# Surrogate-model predictions

* fcc Ge, dilute Cr impurity: ML-r2SCAN enthalpy of dissolution of the solute from its elemental form 0.9 eV
* hexagonal In [P6_3/mmc], dilute Ir impurity: ML-r²SCAN+rVV10 enthalpy of dissolution of the solute from its elemental form 0.6 eV
* hexagonal Al [P6_3/mmc], dilute Cu impurity: ML-r2SCAN enthalpy of dissolution of the solute from its elemental form 0.0 eV
* hexagonal Ru [P6_3/mmc], dilute As impurity: ML-r2SCAN enthalpy of dissolution of the solute from its elemental form 0.7 eV
* hexagonal Zr [P6_3/mmc], dilute Ir impurity: ML-r2SCAN enthalpy of dissolution of the solute from its elemental form -0.6 eV
* face-centered cubic Zn, dilute V impurity: ML-r2SCAN enthalpy of dissolution of the solute from its elemental form 0.2 eV
* tetragonal Sn [I4_1/amd], dilute Ti impurity: ML-r2SCAN enthalpy of dissolution of the solute from its elemental form 0.6 eV